{"compound": "Cu3NaSb2", "space_group": "P-3m1, no. 164", "method": "ML-r2SCAN meta-GGA", "ω_p [eV]": 4.6}
{"compound": "Ba3Mo2P6PdAu9", "space_group": "I4mm", "method": "ML-r2SCAN meta-GGA", "ω_p [eV]": 2.7}
{"compound": "Ge6Ni23Se4", "space_group": "Amm2, no. 38", "method": "ML-r2SCAN+rVV10", "ω_p [eV]": 2.4}
{"compound": "ScSr4Sn", "space_group": "Cccm", "method": "ML-r2SCAN meta-GGA", "ω_p [eV]": 1.6}
{"compound": "AuGaNi3", "space_group": "P-1, no. 2", "method": "ML-r2SCAN+rVV10", "ω_p [eV]": 4.2}
{"compound": "FeLa4Ni3O12", "space_group": "P-1, no. 2", "method": "ML-r2SCAN+U", "ω_p [eV]": 2.2}
{"compound": "Mo5Si2", "space_group": "P2, no. 3", "method": "ML-r2SCAN meta-GGA", "ω_p [eV]": 3.3}
{"compound": "Nb2CN", "space_group": "Cmmm", "method": "ML-r2SCAN meta-GGA", "ω_p [eV]": 6.9}
{"compound": "AlGaMgSc", "space_group": "Pmmm, no. 47", "method": "ML-r2SCAN meta-GGA", "ω_p [eV]": 5.3}
{"compound": "BiSSc2", "space_group": "R3m, no. 160", "method": "ML-r2SCAN meta-GGA", "ω_p [eV]": 3.3}
{"compound": "Au5In", "space_group": "R32, no. 155", "method": "ML-r2SCAN meta-GGA", "ω_p [eV]": 7.7}
{"compound": "LaScSr2", "space_group": "P4mm, no. 99", "method": "ML-r2SCAN meta-GGA", "ω_p [eV]": 1.7}
{"compound": "U2RuC2", "space_group": "I4/mmm", "method": "ML-r2SCAN meta-GGA", "ω_p [eV]": 2.7}
{"compound": "Cu3LaPd9", "space_group": "C2/m, no. 12", "method": "ML-r2SCAN meta-GGA", "ω_p [eV]": 3.2}
{"compound": "InNi9Sc2", "space_group": "R-3m, no. 166", "method": "ML-r2SCAN meta-GGA", "ω_p [eV]": 3.1}
{"compound": "Ge9I2O18Pu", "space_group": "C222, no. 21", "method": "ML-r2SCAN meta-GGA", "ω_p [eV]": 0.4}